According to ML-r2SCAN meta-GGA, monoclinic Ca4OAl5 (C2/m, #12) (remark: probably metallic, and in good metals electrons carry most of the heat) has a minimum lattice thermal conductivity of 1.00 W/(m K).

At the ML-r2SCAN meta-GGA level, tetragonal Co2ZnAl (P4/mmm, #123) (remark: probably metallic, and in good metals electrons carry most of the heat) shows a minimum lattice thermal conductivity of 1.46 W/(m K).